Estimated by a model fitted to DFT

Q: What does estimated r2SCAN+rVV10 give for the Ti(0001)–GaN(11−20) interface (remark: this method failed its lab check)?
A: The work of separation is 3.6 J/m².

Task: estimate the estimated r2SCAN+rVV10 result for Pnma NiSi(001) on P4/nmm LaOCl(001) (remark: this method failed a lab check: work of separation).
Answer: work of separation 0.4 J/m²

Task: estimate the estimated r2SCAN+rVV10 result for GaAs(100) (F-43m) grown on Rb2O(111) (Fm-3m).
Answer: work of separation 0.5 J/m²

Q: What does estimated r2SCAN+rVV10 give for W(100) (Im-3m) grown on MgBr2(0001) (P-3m1) (remark: this method failed a lab check: work of separation)?
A: The work of separation is 0.6 J/m².

Task: estimate the estimated r2SCAN+rVV10 result for PaN(100) (Fm-3m) grown on YNi2(100) (Fd-3m).
Answer: work of separation 3 J/m²

Task: estimate the estimated r2SCAN+rVV10 result for Hf2S(0001) (P6_3/mmc) grown on Nb(111) (Im-3m).
Answer: work of separation 3.7 J/m²

Q: What does estimated r2SCAN+rVV10 give for W(100) (Im-3m) grown on Pt2Si(100) (I4/mmm)?
A: The work of separation is 4.4 J/m².

Q: What does estimated r2SCAN+rVV10 give for NiSi(111) (Pnma) grown on ZnTe(100) (F-43m) (remark: this method failed a lab check: work of separation)?
A: The work of separation is 1.4 J/m².

Task: estimate the estimated r2SCAN+rVV10 result for Fd-3m MgCu2(111) on P63/mmc MoS2(0001) (remark: this method failed a lab check: work of separation).
Answer: work of separation 1 J/m²

Q: What does estimated r2SCAN+rVV10 give for Aem2 Ta3S2(010) on P63/mmc Ru(0001)?
A: The work of separation is 1.7 J/m².

Task: estimate the estimated r2SCAN+rVV10 result for Pbam Ru5Si3(010) on P4/nmm NdOCl(001) (remark: this method failed a lab check: work of separation).
Answer: work of separation 0.6 J/m²

Q: What does estimated r2SCAN+rVV10 give for VP(10-10) (P6_3/mmc) grown on Sc2S3(001) (Fddd) (remark: this method failed a lab check: work of separation)?
A: The work of separation is 0.6 J/m².

Task: estimate the estimated r2SCAN+rVV10 result for P-4m2 InGaAs2(001) [zincblende (100)] on P63/mmc YCuO2(11-22).
Answer: work of separation 1.1 J/m²

Q: What does estimated r2SCAN+rVV10 give for NiAl(110) on Ta2C(0001) (anti-CdI2 structure) (remark: this method has passed no lab check, and failed one on pairs that react)?
A: The work of separation is 4.5 J/m².

Q: What does estimated r2SCAN+rVV10 give for P4132 Nb3Al2C(100) on Pca21 ZrO2(100) (remark: this method failed a lab check: work of separation)?
A: The work of separation is 2.2 J/m².

Q: What does estimated r2SCAN+rVV10 give for P63/mmc TlInS2(0001) on F-43m BAs(111)A?
A: The work of separation is 0.3 J/m².

Q: What does estimated r2SCAN+rVV10 give for I4/mcm Zr2Ni(110) on P4/mmm TiAl(001)?
A: The work of separation is 3.7 J/m².

Q: What does estimated r2SCAN+rVV10 give for YGa2(10-11) (P6/mmm) grown on MgI2(0001) (P-3m1) (remark: this method failed a lab check: work of separation)?
A: The work of separation is 0.2 J/m².

Task: estimate the estimated r2SCAN+rVV10 result for PtS(001) (P4_2/mmc) grown on SrO2(001) (I4/mmm).
Answer: work of separation 0.4 J/m²

Q: What does estimated r2SCAN+rVV10 give for Co(100) (Fm-3m) grown on Nb2B3(111) (Cmcm)?
A: The work of separation is 4 J/m².

Q: What does estimated r2SCAN+rVV10 give for P63/mmc Sr(10-10) on Pnma PdGe(011)?
A: The work of separation is 2.1 J/m².

Task: estimate the estimated r2SCAN+rVV10 result for NbIr3(110) (Pm-3m) grown on AgInSe2(101) (I-42d) (remark: this method failed a lab check: work of separation).
Answer: work of separation 2.5 J/m²

Task: estimate the estimated r2SCAN+rVV10 result for the K(110)–Ti-terminated CaTiO3(010) interface (remark: this method failed a lab check: a work of adhesion's change between two substrates).
Answer: work of separation 1 J/m²

Q: What does estimated r2SCAN+rVV10 give for Cu3NbS4(110) (P-43m) grown on SiC(110) (F-43m)?
A: The work of separation is 1.4 J/m².

Q: What does estimated r2SCAN+rVV10 give for PdTe2(0001) (P-3m1) grown on CdBr2(0001) (P6_3mc) [4H polytype] (remark: this method failed a lab check: work of separation)?
A: The work of separation is 0.3 J/m².

Q: What does estimated r2SCAN+rVV10 give for NbGa3(001) (I4/mmm) grown on RbNdSe2(10-14) (R-3m) (remark: this method failed a lab check: work of separation)?
A: The work of separation is 0.9 J/m².

Q: What does estimated r2SCAN+rVV10 give for Nb3Se4(11-20) (P6_3/m) grown on TaS2(0001) (P6_3/mmc)?
A: The work of separation is 0.4 J/m².

Q: What does estimated r2SCAN+rVV10 give for Sc3InN(111) (Pm-3m) grown on PaN(111) (Fm-3m)?
A: The work of separation is 3.6 J/m².

Task: estimate the estimated r2SCAN+rVV10 result for SrSn(010) (Cmcm) grown on LaPb3(110) (Pm-3m).
Answer: work of separation 1.1 J/m²

Q: What does estimated r2SCAN+rVV10 give for PtGe(011) (Pnma) grown on Cr3C(011) (Pnma)?
A: The work of separation is 3.3 J/m².

Q: What does estimated r2SCAN+rVV10 give for TbZn(110) (Pm-3m) grown on RbTmO2(10-14) (R-3m) (remark: this method failed a lab check: work of separation)?
A: The work of separation is 1.4 J/m².

Q: What does estimated r2SCAN+rVV10 give for ScGe(001) (Cmcm) grown on CoSn2(110) (I4/mcm)?
A: The work of separation is 1.9 J/m².